Within ML-DFT (r2SCAN), Fe3Al on amorphous SiO2 (remark: a learned potential made the glass) is found to have a work of adhesion W_ad for rigid separation of 1.14 J/m². Within an ML model of a dielectric-dependent hybrid + spin-orbit coupling, the KNbO₃–PbZrₓTi₁₋ₓO₃ (x = 0.25) heterointerface, (001) orientation, at the in-plane lattice constant of PbZr₀.₇₅Sn₀.₂₅O₃ (remark: this method failed a lab check) is found to have an electron barrier from KNbO₃ into PbZr₀.₂₅Ti₀.₇₅O₃ of 0.34 eV. Lithium vacancy hopping in monoclinic LiB₄O₆F (C2) (ion charge: 1, path: the easiest) was studied in ML-r2SCAN on a learned potential's paths, where its E_mig equals 0.88 eV. In0.125Ga0.875As0.8125P0.1875/GaAs0.625P0.375 on GaAs(001) was studied in ML-HSE06 + spin-orbit coupling (remark: this method failed a lab check), where its hole barrier from In₀.₁₂₅Ga₀.₈₇₅As₀.₈₁₂₅P₀.₁₈₇₅ into GaAs₀.₆₂₅P₀.₃₇₅ equals 0.06 eV. Within ML-r2SCAN+rVV10, AgCa2InTe4 (I-42m) is found to have a ΔH_f of -0.95 eV/atom. Within ML-r2SCAN+rVV10 with HSE06 band edges, a HfSiO₄(110)/K₂Pt(110) junction is found to have a hole barrier from HfSiO₄ into K₂Pt of -3.45 eV. Within ML-DFT (r2SCAN), the (0001) surface of trigonal Zn₂BiO₃ (zinc bismuth oxide) (P31m) is found to have a surface energy σ of 0.40 J/m². Within ML-DFT (r2SCAN), KCdZn2(BO3)2F (P-31c) is found to have a high-frequency dielectric constant ε_∞ of 2.86. Within ML-r2SCAN+rVV10, monoclinic Y₃TlZn₂F₁₆ (yttrium thallium zinc fluoride) (Cm) is found to have an electron effective mass m* of 1.03 m0. Within ML-r2SCAN+U, orthorhombic Cd₃CoRu₂O₉ (cadmium cobalt ruthenium oxide) (Pmmm) is found to have a shear modulus G of 69 GPa. the (100) orthorhombic Si₂S surface (Pnma) was studied in ML-RPBE, where its hydrogen adsorption energy calculated with the RPBE functional equals 0.35 eV. Within ML-r2SCAN+rVV10, single-layer PbI₂ on a HfSiS electrode is found to have a work of adhesion W_adh for rigid separation of 0.23 J/m².